Machine-learning estimates, not calculations

Q: What does ML-estimated DFT-HSE06 give for F on the P site adjacent to Zr on the Ga site (F_P–Zr_Ga) in zincblende GaP (remark: shallow levels aren't counted)?
A: The (+2/+1) thermodynamic transition level above the valence band edge is 0.5 eV.

Q: What does ML-estimated DFT-HSE06 give for As on O's site next to a vacancy of O in alpha-quartz SiO2 (P3221) (remark: shallow levels aren't counted)?
A: The (+2/+1) thermodynamic transition level above the valence band edge is 1.35 eV.

Task: estimate the surrogate DFT-HSE06 result for Li on the Zn site adjacent to Te on the O site (Li_Zn–Te_O) in B4 ZnO (remark: shallow levels aren't counted).
Answer: acceptor ionization energy (0/−1) 1.44 eV

Q: What does surrogate DFT-HSE06 give for Fe on the Al site adjacent to F at an interstitial site (Fe_Al–F_i) in alpha-Al2O3 (remark: shallow levels aren't counted)?
A: The (−1/−2) thermodynamic transition level above the valence band edge is 4.68 eV.

Task: estimate the ML-DFT-HSE06 result for Cd on the Mg site adjacent to P on the Mg site (Cd_Mg–P_Mg) in cubic MgO (Fm-3m, No. 225) (remark: shallow levels aren't counted).
Answer: (+3/+1) thermodynamic transition level above the valence band edge 2.91 eV

Task: estimate the ML-estimated DFT-HSE06 result for P on O's site next to Sn on Ce's site in ceria (CeO2) (Fm-3m) (remark: shallow levels aren't counted).
Answer: (+5/+3) thermodynamic transition level above the valence band edge 1.65 eV

Task: estimate the ML-estimated DFT-HSE06 result for Si on the O site adjacent to Ta on the Hf site (Si_O–Ta_Hf) in monoclinic ordered Hf0.5Zr0.5O2 (Pc, No. 7) (ordered arrangement of the alloy atoms) (remark: shallow levels aren't counted).
Answer: (+7/+5) thermodynamic transition level above the valence band edge 2.17 eV

Task: estimate the surrogate DFT-HSE06 result for Li at an interstitial site adjacent to a native O interstitial (Li_i–O_i) in polar orthorhombic HfO2 (Pca2_1, No. 29) (remark: shallow levels aren't counted).
Answer: (+1/−1) thermodynamic transition level above the valence band edge 2.06 eV

Q: What does surrogate DFT-HSE06 give for C on the O site adjacent to Y on the In site (C_O–Y_In) in cubic In2O3 (remark: shallow levels aren't counted)?
A: The (+4/+2) thermodynamic transition level above the valence band edge is 2.22 eV.

Task: estimate the ML-DFT-HSE06 result for Be on the Ga site adjacent to Lu on the Ga site (Be_Ga–Lu_Ga) in β-Ga2O3 (C2/m, No. 12) (remark: shallow levels aren't counted).
Answer: acceptor ionization energy (0/−1) 1.23 eV

Task: estimate the ML-estimated DFT-HSE06 result for Cl on N's site next to a vacancy of N in BN (F-43m) (remark: shallow levels aren't counted).
Answer: (+3/+2) thermodynamic transition level above the valence band edge 2.45 eV

Task: estimate the ML-DFT-HSE06 result for substitutional F adjacent to substitutional Te (F_Ge–Te_Ge) in diamond-cubic Ge (remark: shallow levels aren't counted).
Answer: (+1/0) thermodynamic transition level above the valence band edge 0.65 eV

Q: What does ML-predicted DFT-HSE06 give for Mg on the Zr site adjacent to Cl at an interstitial site (Mg_Zr–Cl_i) in baddeleyite (ZrO2) (remark: shallow levels aren't counted)?
A: The (+1/−1) thermodynamic transition level above the valence band edge is 1.32 eV.

Q: What does ML-DFT-HSE06 give for C on the Si site adjacent to Lu on the Si site (C_Si–Lu_Si) in beta-Si3N4 (P6_3/m, No. 176) (remark: shallow levels aren't counted)?
A: The acceptor ionization energy (0/−1) is 1.41 eV.

Q: What does ML-DFT-HSE06 give for Ta on the Zr site adjacent to Li at an interstitial site (Ta_Zr–Li_i) in zircon (ZrSiO4) (remark: shallow levels aren't counted)?
A: The (0/−2) thermodynamic transition level above the valence band edge is 5.87 eV.

Task: estimate the ML-DFT-HSE06 result for N on Ge's site next to O on Ge's site in zinc-blende SiGe (F-43m) (an ordered alloy) (remark: shallow levels aren't counted).
Answer: acceptor ionization energy (0/−1) 0.91 eV

Q: What does ML-predicted DFT-HSE06 give for Be on the In site adjacent to a native P interstitial (Be_In–P_i) in ZB InP (remark: shallow levels aren't counted)?
A: The (+2/0) thermodynamic transition level above the valence band edge is 0.6 eV.

Task: estimate the ML-estimated DFT-HSE06 result for Au on Si's site next to interstitial Co in diamond cubic Si (Fd-3m) (remark: shallow levels aren't counted).
Answer: (+1/0) thermodynamic transition level above the valence band edge 0.3 eV

Q: What does ML-estimated DFT-HSE06 give for Mo on the Ga site adjacent to Sc on the Ga site (Mo_Ga–Sc_Ga) in wurtzite GaN (P6_3mc, No. 186) (remark: shallow levels aren't counted)?
A: The (+1/0) thermodynamic transition level above the valence band edge is 2.49 eV.

Q: What does ML-estimated DFT-HSE06 give for N on Si's site next to S on C's site in 3C-SiC (F-43m) (remark: shallow levels aren't counted)?
A: The (+3/+2) thermodynamic transition level above the valence band edge is 0.29 eV.

Q: What does ML-predicted DFT-HSE06 give for F on N's site next to interstitial Ni in Si2N2O (Cmc21) (remark: shallow levels aren't counted)?
A: The (+2/0) thermodynamic transition level above the valence band edge is 2.7 eV.

Q: What does ML-DFT-HSE06 give for Sn on the La site adjacent to a vacant O site (Sn_La–Va_O) in hexagonal La2O3 (remark: shallow levels aren't counted)?
A: The (−1/−2) thermodynamic transition level above the valence band edge is 4.51 eV.

Q: What does ML-predicted DFT-HSE06 give for Mn on the Ti site adjacent to a vacant Ti site (Mn_Ti–Va_Ti) in tetragonal SrTiO3 (I4/mcm, No. 140) (remark: shallow levels aren't counted)?
A: The (0/−4) thermodynamic transition level above the valence band edge is 1.29 eV.

Task: estimate the ML-predicted DFT-HSE06 result for Ga on the La site adjacent to Mn at an interstitial site (Ga_La–Mn_i) in rhombohedral perovskite LaAlO3 (remark: shallow levels aren't counted).
Answer: (−1/−2) thermodynamic transition level above the valence band edge 4.64 eV